Machine-learning estimates, not calculations

## cubic PbS(100)/tetragonal Na$_4$OI$_2$(001) stack
estimated r2SCAN+rVV10 results
work of separation: 0.24 J/m²

## cubic Pt(111)/orthorhombic LaRh(010) stack
estimated r2SCAN+rVV10 results
work of separation: 3.42 J/m²

## rhombohedral LaCuO$_3$(01$\bar{1}$2)/tetragonal Cu$_2$ZnSiTe$_4$(001) stack
estimated r2SCAN+rVV10 results
remark: this method failed a lab check: work of separation
work of separation: 1.12 J/m²

## Nb(110)/BaWO$_4$(001) interface
estimated r2SCAN+rVV10 results
remark: this method failed a lab check: a work of adhesion's change between two substrates
work of separation: 1.47 J/m²

## R-3 CrGeTe3(0001) on Fd-3m ZnAl2S4(111)
estimated r2SCAN+rVV10 results
work of separation: 0.56 J/m²

## tetragonal MnPt(101)/cubic Ta(110) stack
estimated r2SCAN+rVV10 results
work of separation: 4.51 J/m²

## monoclinic Ni$_5$Ge$_3$(100)/tetragonal HgCdTe$_2$(001) [zincblende (100)] stack
estimated r2SCAN+rVV10 results
remark: this method failed a lab check: work of separation
work of separation: 1.58 J/m²

## Pm-3m PrHg(111) on R-3m Bi(01-12)
estimated r2SCAN+rVV10 results
work of separation: 1.78 J/m²